Surrogate-model predictions

With ML-r2SCAN+rVV10, we obtain for P4/nmm HfSiS(001) on Fm-3m ThN(100) an ideal work of separation of 2 J/m^2. Calculations on P63/mcm Zr5Si3(10-10) on I4/mmm NbGa3(112) with ML-r2SCAN+rVV10 yield an ideal work of separation of 3.5 J/m^2. With ML-r2SCAN+rVV10, we obtain for trigonal TiTe2(0001)/trigonal MgCl2(0001) (remark: this method failed a lab check: work of separation) an ideal work of separation of 0.2 J/m^2. Calculations on monoclinic MoO2(100)/face-centered cubic Au(111) with ML-r2SCAN+rVV10 yield an ideal work of separation of 1.1 J/m^2. Calculations on hexagonal MoP(0001)/trigonal HfSe2(0001) with ML-r2SCAN+rVV10 (remark: this method failed a lab check: work of separation) yield an ideal work of separation of 1.9 J/m^2. With ML-r2SCAN+rVV10, we obtain for C49 ZrSi2(001)/CsCl-type TiTc(110) an ideal work of separation of 4 J/m^2. With ML-r2SCAN+rVV10, we obtain for cubic Pd3Sn(100)/face-centered cubic Rh(110) an ideal work of separation of 3.8 J/m^2. Calculations on TiAl(101) on Pd2Si(11−21) (Fe2P structure) with ML-r2SCAN+rVV10 (remark: this method has passed no lab check, and failed one on pairs that react) yield an ideal work of separation of 3.5 J/m^2. Calculations on orthorhombic Ag3Sn(021)/tetragonal WB(001) with ML-r2SCAN+rVV10 yield an ideal work of separation of 2.1 J/m^2. Calculations on cubic RuAl(100)/cubic LaPd3(100) with ML-r2SCAN+rVV10 yield an ideal work of separation of 4.7 J/m^2. Calculations on Fm-3m DyH2(111) on Pm-3m PrMg(111) with ML-r2SCAN+rVV10 yield an ideal work of separation of 1.3 J/m^2. With ML-r2SCAN+rVV10, we obtain for tetragonal NbRu(101)/tetragonal TlInSe2(100) (remark: this method failed a lab check: work of separation) an ideal work of separation of 1.9 J/m^2. Calculations on orthorhombic Nb2B3(010)/α-Co2Si(100) with ML-r2SCAN+rVV10 yield an ideal work of separation of 5.7 J/m^2. Calculations on cubic TiN(100)/cubic PbS(110) with ML-r2SCAN+rVV10 (remark: this method failed a lab check: work of separation) yield an ideal work of separation of 0.9 J/m^2. Calculations on tetragonal Ta2Se(001)/tetragonal BaTiO3(110) with ML-r2SCAN+rVV10 (remark: this method failed a lab check: work of separation) yield an ideal work of separation of 0.4 J/m^2. Calculations on P63/mmc Tm(10-10) on I41/a CaZnF4(001) with ML-r2SCAN+rVV10 (remark: this method failed a lab check: work of separation) yield an ideal work of separation of 2.6 J/m^2.